Estimated by a model fitted to DFT

At the estimated r2SCAN+rVV10 level, Bi4Se3 (0001)/niobium-germanium (100) shows a work of separation of 2.37 J/m^2. According to estimated r2SCAN+rVV10, Sr3GeO (001)/gallium arsenide (110) has a work of separation of 1.06 J/m^2. At the estimated r2SCAN+rVV10 level, ScAl3N4 (010) [wurtzite (11-20)]/ZnPdF6 (01-12) shows a work of separation of 3.97 J/m^2. According to estimated r2SCAN+rVV10, Fm-3m AcH2(111) on C2/m Pt3Si(110) has a work of separation of 2.91 J/m^2. At the estimated r2SCAN+rVV10 level, LaNi2 (111)/BaPd (010) shows a work of separation of 1.22 J/m^2. At the estimated r2SCAN+rVV10 level, NbRh3 (111)/silver iodide (110) (remark: this method failed a lab check: work of separation) shows a work of separation of 1.31 J/m^2. According to estimated r2SCAN+rVV10, I41/amd Sn(100) on Pnma SrZnO2(100) (remark: this method failed a lab check: work of separation) has a work of separation of 0.75 J/m^2. According to estimated r2SCAN+rVV10, Pm-3m NdCd(100) on Fd-3m SrPd2(100) has a work of separation of 3.01 J/m^2. According to estimated r2SCAN+rVV10, the TiAl-terminated antiperovskite-type Ti3AlN (001)–iron (110) interface (remark: this method has passed no lab check, and failed one on pairs that react) has a work of separation of 3.71 J/m^2. According to estimated r2SCAN+rVV10, the rock salt-type hafnium nitride (001)–platinum (001) interface (remark: this method has passed no lab check, and failed one on pairs that react) has a work of separation of 4.62 J/m^2. At the estimated r2SCAN+rVV10 level, cesium peroxide (011)/aluminum nitride (11-20) shows a work of separation of 0.36 J/m^2. At the estimated r2SCAN+rVV10 level, Mo5Ge3 (110)/trichromium silicide (100) shows a work of separation of 3.96 J/m^2.